Properties predicted by machine learning for materials that may not exist.

| formula | space group | method | result |
|---|---|---|---|
| Cs2KAl3Cl12 | R-3m | ML-DFT (r2SCAN) | optical permittivity ε_opt 2.6 |
| AuPt(SeO4)2 | C2/m | ML-r²SCAN and HSE06 | optical permittivity ε_opt 4.2 |
| In2TeO5 | Pnma | ML-hybrid DFT (HSE06) | optical permittivity ε_opt 4.8 |
| Hg2SnSe4 | P31m | ML-DFT (r2SCAN) | optical dielectric constant calculated with r2SCAN 11 |